Estimates for ideal, clean interfaces

| crystal | theory | remark | result |
|---|---|---|---|
| P2₁/m Ir₄Si₅(001) on top of P6₃/mmc Er(0001) | ML-r2SCAN+rVV10 | - | work of separation (WoS) 4.16 J m-2 |
| SrF₂(111)–Ba(110) interface | ML-r2SCAN+rVV10 | this method failed a lab check: a work of adhesion's change between two substrates | interfacial cleavage energy 0.37 J m-2 |
| AlF₃(112̄0)–Pb(111) interface | ML-r2SCAN+rVV10 | this method failed a lab check: a work of adhesion's change between two substrates | interfacial cleavage energy 0.24 J m-2 |
| Im3̄m Nb(110) on top of C2/m Ca₃V₂O₈(100) | ML-r2SCAN+rVV10 | this method failed a lab check: work of separation | work of separation (WoS) 1.68 J m-2 |
| P4₂/mnm ZnF₂(110) on top of F4̄3m YPtSb(110) | ML-r2SCAN+rVV10 | - | work of separation (WoS) 1.37 J m-2 |
| Pnma ThSe₂(101) on top of Pnma BaSi₂O₅(100) | ML-r2SCAN+rVV10 | - | work of separation (WoS) 0.22 J m-2 |
| Pm3̄m RuAl(110) on top of Pm3̄m BaSnO₃(100) | ML-r2SCAN+rVV10 | this method failed a lab check: work of separation | work of separation (WoS) 2.09 J m-2 |
| KCl(110)–W(110) interface | ML-r2SCAN+rVV10 | this method failed a lab check: a work of adhesion's change between two substrates | interfacial cleavage energy 0.58 J m-2 |